Estimated by a model fitted to DFT

We ran ML-predicted HSE06 on Li(i)-Ti(Si) in 4H-SiC and found that its binding energy (positive if they attract) (between neutral defects) is 1.26 eV.
We ran ML-estimated HSE06 on H(i)-I(O) in baddeleyite-type HfO2 (remark: shallow levels aren't counted) and found that its transition level above valence band (0/-2) is 5.26 eV.